Surrogate-model predictions

Calculations on Cmcm CrB(010) on a Cmcm SnSe(010) substrate with ML-estimated r2SCAN+rVV10 (remark: this method failed a lab check: work of separation) yield a work of interfacial separation of 2.1 J/m^2.
With ML-estimated r2SCAN+rVV10, we obtain for P2_13 CoSi(100) on a P4_32_12 ZnP2(001) substrate (remark: this method failed a lab check: work of separation) a work of interfacial separation of 1.49 J/m^2.
Calculations on P6/mmm La10Si8O3(10-10) on a P-31m Ta2N(11-2-1) substrate with ML-estimated r2SCAN+rVV10 yield a work of interfacial separation of 2.56 J/m^2.
Calculations on F-43m ScPtSb(110) on a Pm-3m Rb3AuO(110) substrate with ML-estimated r2SCAN+rVV10 yield a work of interfacial separation of 1 J/m^2.
With ML-estimated r2SCAN+rVV10, we obtain for P6_3/mmc Cd(10-10) on a P4_2/mnm TaO2(110) substrate a work of interfacial separation of 0.96 J/m^2.
With ML-estimated r2SCAN+rVV10, we obtain for Fd-3m HfW2(110) on a Pnma GaO2H(100) substrate (remark: this method failed a lab check: work of separation) a work of interfacial separation of 2.47 J/m^2.
Calculations on F-43m ZnSe(110) on a Fdd2 PdF4(110) substrate with ML-estimated r2SCAN+rVV10 yield a work of interfacial separation of 1.6 J/m^2.
With ML-estimated r2SCAN+rVV10, we obtain for W2B(101) covered by In(101) (remark: this method has passed no lab check, and failed one on pairs that react) a work of separation (WoS) of 2.84 J/m^2.